All values below are estimates from a machine-learned model of what the named method would give, not calculations or measurements. Some random noise has been added.

The value we adopt for the estimated r2SCAN interface segregation energy of an interface between Y₅Ge₃ and Ge(111) containing one C atom in place of a host Ge atom (remark: an idealized interface) is -0.37 eV.
The estimated r2SCAN functional places the interfacial segregation energy (energy at the preferred interface site, taking the semiconductor interior as zero) for MgGa₂ on Si(111) with Cu at an interstitial site at the interface (remark: an idealized interface) at -2.0 eV.
Estimated HSE06 association energy (neutral pair from neutral constituents, > 0 is attractive) for the boron–molybdenum complex (B_i–Mo_Ge) in Ge: 2.2 eV.
In the case of palladium at an interstitial site adjacent to copper replacing gallium in zinc-blende GaSb (F-43m, No. 216), the binding energy of the complex (energy released on pairing) for neutral defects from estimated HSE06 is about 0.74 eV.
When Mn at an interstitial site attached to a single InV defect in α-Ge (remark: all defects neutral) is treated with estimated HSE06, the binding energy of the added interstitial is 2.3 eV.
The binding energy (positive if they attract) (between neutral defects) that estimated HSE06 assigns to lanthanum on the hafnium site paired with the nickel interstitial in HfSiO₄ (I4₁/amd, no. 141) is 6.1 eV.
With estimated r2SCAN, the segregation energy per atom (most stable interface position minus a position inside the semiconductor) for Sn at a site normally held by Si at the Si(111) face beneath a layer of Ni₂B (remark: an idealized interface) is -0.92 eV.
System: the Sc-Cr pair (Sc_i–Cr_B) in cubic boron monoarsenide (F-43m); functional: estimated HSE06; binding energy E_b (neutral pair from neutral constituents, isolated defects minus complex): about 2.6 eV.
For the segregation energy per dopant atom for F at an interstitial site at an interface site in the Re (hcp)/SiGe(001) stack (remark: an idealized interface), the estimated r2SCAN value is -1.1 eV.
For B on the Si sublattice at the plane of contact between Y₃Ge₅ (AlB2 type with ordered vacancies) and Si(111) (remark: an idealized interface), the interface segregation energy (referenced to the dopant inside the semiconductor, negative if the best interface site attracts it) at the estimated r2SCAN level of theory is -0.9 eV.
With estimated HSE06, the pair binding energy (neutral defects, positive = bound) for a pair made of yttrium-site scandium and chlorine at an interstitial site in cubic yttrium oxide is 1.0 eV.
For the H–Bi complex (H<sub>i</sub>–Bi<sub>N</sub>) in 2H-aluminum nitride, the estimated HSE06 E<sub>bind</sub> for neutral defects (positive = bound) is 0.5 eV.
Checked the estimated HSE06 association energy (neutral defects, isolated defects minus complex) for the (Ba_Zr + B_Zr) complex in ordered Hf0.5Zr0.5O2 (#7, an ordered alloy) and got about 0.4 eV.
Result for the BiCV cluster in silicon-I, estimated HSE06 level, total binding energy (fully separated minus clustered, neutral charge states throughout): 2.6 eV.
For reference, the estimated HSE06 interstitial-to-cluster binding energy for diamond-cubic germanium containing an interstitial O atom attached to a vacancy with two Zn on neighbouring lattice sites (remark: all defects neutral) is 2.2 eV.
Estimated r2SCAN puts the segregation energy per dopant atom for an interstitial Ni atom in the interfacial region of Hf₅Si₃ (Mn5Si3 type)/Ge(001) (remark: an idealized interface) at -2.0 eV.
